Machine-learning estimates, not calculations

crystal & functional & remark & work of separation [J/m²] \\
\hline
FeP$_2$(101) grown on Ba$_2$PdF$_6$(100) & ML-predicted r²SCAN+rVV10 & - & 0.97 \\
Pt(100) grown on Ru$_2$Si(100) & ML-predicted r²SCAN+rVV10 & - & 4.45 \\
ErMg(110) grown on LaRh$_2$(110) & ML-predicted r²SCAN+rVV10 & - & 3.18 \\
B$_{13}$C$_2$(0001) grown on Nb$_2$O$_5$(100) & ML-predicted r²SCAN+rVV10 & this method failed a lab check: work of separation & 3.01 \\
Ag(110) grown on CuAl$_2$(211) & ML-predicted r²SCAN+rVV10 & - & 2.19 \\
monoclinic Ga$_2$O$_3$(100) grown on cubic CsPbBr$_3$(100) & ML-predicted r²SCAN+rVV10 & - & 0.47 \\
ZrH$_2$(101) grown on Rb$_2$HgO$_2$(001) & ML-predicted r²SCAN+rVV10 & this method failed a lab check: work of separation & 0.23 \\
cubic TaN(100) grown on Ti$_5$Si$_4$(001) & ML-predicted r²SCAN+rVV10 & - & 2.69 \\
hexagonal C(0001) grown on B$_2$O$_3$(01$\bar{1}$1) & ML-predicted r²SCAN+rVV10 & this method failed a lab check: work of separation & 0.26 \\
Ru$_5$Si$_3$(110) grown on ZnGeAs$_2$(110) & ML-predicted r²SCAN+rVV10 & this method failed a lab check: work of separation & 2.61 \\
Cmcm CaTi2O4(021) on P-3m1 Co2AlSi2(01-11) & ML-predicted r²SCAN+rVV10 & - & 3.02 \\
ScRh$_3$(110) grown on Ti$_5$Al$_2$C$_3$(0001) & ML-predicted r²SCAN+rVV10 & - & 5.25 \\
AgScSe$_2$(10$\bar{1}$0) grown on InGaO$_3$(0001) & ML-predicted r²SCAN+rVV10 & - & 0.97 \\
Cu(001) on BaF2(110) (fluorite structure) & ML-predicted r²SCAN+rVV10 & this method failed a lab check: a work of adhesion's change between two substrates & 0.44 \\
FePt(101) grown on Si(110) & ML-predicted r²SCAN+rVV10 & this method failed a lab check: work of separation & 3.34 \\
Pnma Ni2Ge(001) on P4/mmm TiAl(101) & ML-predicted r²SCAN+rVV10 & - & 4.25 \\